Calculated results with some random noise added

With approximate HSE06 hybrid DFT, we obtain for a nearest-neighbor Ca(Ga)–Be(i) pair in wurtzite GaN a pair binding energy (energy cost of separating the pair) for neutral defects of 4.12 eV.

Calculations on a nearest-neighbor C(O)–Nb(Hf) pair in monoclinic HfO2 with approximate HSE06 hybrid DFT yield a pair binding energy (energy cost of separating the pair) for C(O) (q = +2) + Nb(Hf) (q = +1) → (C(O)-Nb(Hf)) (q = +3) of 0.97 eV.

With approximate HSE06 hybrid DFT, we obtain for a nearest-neighbor Al(Ga)–Ti(Ga) pair in beta-Ga2O3 (C2/m) a pair binding energy (energy cost of separating the pair) for neutral defects of 0.13 eV.

Calculations on a nearest-neighbor As(Si)–F(C) pair in 4H-SiC with approximate HSE06 hybrid DFT yield a pair binding energy (energy cost of separating the pair) for As(Si) (q = +1) + F(C) (q = 0) → (As(Si)-F(C)) (q = +1) of 1.61 eV.

With approximate HSE06 hybrid DFT, we obtain for a nearest-neighbor Sn(In)–F(i) pair in c-In2O3 (remark: F_i can rearrange into a lower defect) a pair binding energy (energy cost of separating the pair) for neutral defects of 2.47 eV.